Estimates for ideal, clean interfaces

1. GeO2(110) (P42/mnm) on top of Ba2ZrS4(110) (I4/mmm): ML-estimated r²SCAN+rVV10 ideal work of separation 1.12 J/m²
2. NiSb(10-10) (P63/mmc) on top of Ba4Sb2O(101) (I4/mmm): ML-estimated r²SCAN+rVV10 (remark: this method failed a lab check: work of separation) ideal work of separation 0.98 J/m²
3. Nb3Si2(110) (P4/mbm) on top of Nb2GaC(0001) (P63/mmc): ML-estimated r²SCAN+rVV10 ideal work of separation 4.59 J/m²
4. Mo(100) (Im-3m) on top of CoSn2(101) (I4/mcm): ML-estimated r²SCAN+rVV10 ideal work of separation 3.53 J/m²
5. Th(110) (Fm-3m) on top of IrAs3(110) (Im-3): ML-estimated r²SCAN+rVV10 (remark: this method failed a lab check: work of separation) ideal work of separation 3.7 J/m²
6. NbAs(103) (I41md) on top of GaAs(110) (F-43m): ML-estimated r²SCAN+rVV10 (remark: this method failed a lab check: work of separation) ideal work of separation 0.82 J/m²
7. Fd-3m Bi2Ir2O7(110) on Imm2 Cu2GeTe3(010): ML-estimated r²SCAN+rVV10 ideal work of separation 0.98 J/m²
8. Fd-3m Si(100) on Pnma Sb2S3(101): ML-estimated r²SCAN+rVV10 ideal work of separation 1.62 J/m²